# A fitted model's guesses for known or invented materials (not first-principles results)

ML-r2SCAN with HSE06's shift run on amorphous Si75Zn25 oxynitride with 66% N (remark: a learned potential made the glass; this method failed a lab check) finished: estimated Tauc band gap = 4.12 eV
ML-r2SCAN with HSE06's shift run on amorphous In58Fe36La6 oxide (remark: a learned potential made the glass; this method failed a lab check) finished: estimated Tauc band gap = 2.82 eV
ML-r2SCAN with HSE06's shift run on amorphous Ti71Zr29 oxide (remark: a learned potential made the glass; this method failed a lab check) finished: estimated Tauc band gap = 4.11 eV
ML-r2SCAN with HSE06's shift run on glassy hafnium aluminum lanthanum oxide (Hf0.69Al0.21La0.1O1.845) (remark: a learned potential made the glass; this method failed a lab check) finished: estimated Tauc band gap = 5.61 eV
ML-r2SCAN with HSE06's shift run on glassy hafnium yttrium lead oxide (Hf0.68Y0.28Pb0.04O1.82) (remark: a learned potential made the glass; this method failed a lab check) finished: estimated Tauc band gap = 4.92 eV
ML-r2SCAN with HSE06's shift run on melt-quenched amorphous Nb-Ge-Sb (20 at.% Ge and 7 at.% Sb, balance Nb) (remark: a learned potential made the glass; this method failed a lab check) finished: estimated Tauc band gap = 2.77 eV
ML-r2SCAN with HSE06's shift run on glassy tantalum germanium oxide (Ta0.53Ge0.47O2.265) (remark: a learned potential made the glass; this method failed a lab check) finished: estimated Tauc band gap = 4.98 eV
ML-r2SCAN with HSE06's shift run on glassy ZrBLaON (21.8 at.% Zr, 8.3 at.% B, 6.2 at.% La, 60.5 at.% O and 3.2 at.% N) (remark: a learned potential made the glass; this method failed a lab check) finished: estimated Tauc band gap = 4.58 eV
ML-r2SCAN with HSE06's shift run on glassy In-S (38 at.% S, balance In) (remark: a learned potential made the glass; this method failed a lab check) finished: estimated Tauc band gap = 0.55 eV
ML-r2SCAN with HSE06's shift run on amorphous Si53Zr25Al22 oxide (remark: a learned potential made the glass; this method failed a lab check) finished: estimated Tauc band gap = 5.75 eV
ML-r2SCAN with HSE06's shift run on glassy zinc tungsten tin indium oxide (Zn0.55W0.2Sn0.16In0.09O1.605) (remark: a learned potential made the glass; this method failed a lab check) finished: estimated Tauc band gap = 3.45 eV
ML-r2SCAN with HSE06's shift run on amorphous P64Hf36 oxide (remark: a learned potential made the glass; this method failed a lab check) finished: estimated Tauc band gap = 6.50 eV
ML-r2SCAN with HSE06's shift run on glassy indium tungsten zirconium oxide (In0.9W0.06Zr0.04O1.61) (remark: a learned potential made the glass; this method failed a lab check) finished: estimated Tauc band gap = 2.58 eV
ML-r2SCAN with HSE06's shift run on glassy tantalum zirconium silicon oxide (Ta0.63Zr0.28Si0.09O2.315) (remark: a learned potential made the glass; this method failed a lab check) finished: estimated Tauc band gap = 4.80 eV
ML-r2SCAN with HSE06's shift run on glassy InPbON (41.4 at.% In, 6.2 at.% Pb, 20.4 at.% O and 31.9 at.% N) (remark: a learned potential made the glass; this method failed a lab check) finished: estimated Tauc band gap = 1.49 eV
ML-r2SCAN with HSE06's shift run on glassy YLaBON (18.7 at.% Y, 18.3 at.% La, 3.7 at.% B, 56.4 at.% O and 3 at.% N) (remark: a learned potential made the glass; this method failed a lab check) finished: estimated Tauc band gap = 4.01 eV
ML-r2SCAN with HSE06's shift run on glassy Se-Ge-P (32 at.% Ge and 24 at.% P, balance Se) (remark: a learned potential made the glass; this method failed a lab check) finished: estimated Tauc band gap = 1.15 eV
ML-r2SCAN with HSE06's shift run on amorphous Bi93La7 oxide (remark: a learned potential made the glass; this method failed a lab check) finished: estimated Tauc band gap = 2.95 eV
ML-r2SCAN with HSE06's shift run on glassy tantalum hafnium oxide (Ta0.87Hf0.13O2.435) (remark: a learned potential made the glass; this method failed a lab check) finished: estimated Tauc band gap = 4.69 eV
ML-r2SCAN with HSE06's shift run on glassy Se-Ge-In (18 at.% Ge and 17 at.% In, balance Se) (remark: a learned potential made the glass; this method failed a lab check) finished: estimated Tauc band gap = 1.54 eV
ML-r2SCAN with HSE06's shift run on glassy SiBON (32.6 at.% Si, 7.6 at.% B, 26.3 at.% O and 33.5 at.% N) (remark: a learned potential made the glass; this method failed a lab check) finished: estimated Tauc band gap = 4.93 eV
ML-r2SCAN with HSE06's shift run on amorphous Ba38Hf35Zr27 oxide (remark: a learned potential made the glass; this method failed a lab check) finished: estimated Tauc band gap = 5.29 eV
ML-r2SCAN with HSE06's shift run on glassy SiAlON (34.5 at.% Si, 3.8 at.% Al, 35.8 at.% O and 25.9 at.% N) (remark: a learned potential made the glass; this method failed a lab check) finished: estimated Tauc band gap = 5.34 eV
ML-r2SCAN with HSE06's shift run on glassy zinc hafnium zirconium oxide (Zn0.78Hf0.17Zr0.05O1.22) (remark: a learned potential made the glass; this method failed a lab check) finished: estimated Tauc band gap = 3.08 eV